Within ML-r2SCAN+rVV10, Sn3CdAl12Mg2Se24 (space group P4/mmm) is found to have a ⟨ωph⟩ of 186 cm^-1.
InLaRhTi (space group F-43m) was studied in ML-r2SCAN, where its luminous transmittance of a 10 nm thick film equals 26.5 %.
RhIrAg3 (space group R-3m) was studied in ML-r2SCAN, where its DOS(EF) equals 0.600 per eV per atom.
Within ML-r2SCAN, SnGa3Ru (space group P21/m) is found to have a (ρλ)_max (worst transport axis) of 32.8 ×10⁻¹⁶ Ω m².
SrY4Ge8 (space group Pmm2) was studied in ML-r2SCAN, where its C_abs/V of a small sphere in water (400–700 nm) equals 15.6 μm²/μm³.
Al2Ca3O6 (space group R3) (T = 300 K) was studied in ML-r2SCAN, where its lattice thermal diffusivity equals 0.97 mm²/s.
Sn2Y4Ge (space group C2/m) was studied in ML-r2SCAN, where its transverse acoustic velocity equals 2.61 km/s.
SbMoF7 (space group P21) was studied in ML-r2SCAN, where its magnetic transition temperature (MFA) equals 15.4 K.
Ge4H10CdCl4F6P2 (space group C2/c) was studied in ML-r2SCAN+rVV10, where its ΘD from the first moment of the phonon DOS equals 1189 K.
Sn2MnAu6S14 (space group P3) was studied in ML-r2SCAN and PBEsol+U, where its frequency of the strongest IR mode equals 269 cm^-1.
Within ML-r2SCAN+rVV10 shifted to the HSE06 gap, TlCl4 (space group C2/m) is found to have a predicted absorption threshold measured from the band-gap energy of 0.202 eV.
Within ML-r2SCAN, IrCoFeMgCa (space group C2/m) is found to have a C_abs/V of a small sphere in water (700–1350 nm) of 5.40 μm²/μm³.